Surrogate-model predictions

According to ML-estimated r2SCAN+rVV10, the zirconium monosulfide (001)/chromium(111) interface has a separation work of 1.68 J/m2.
According to ML-estimated r2SCAN+rVV10, F-43m VFeSb(110) on F-43m BAs(110) has a separation work of 2.2 J/m2.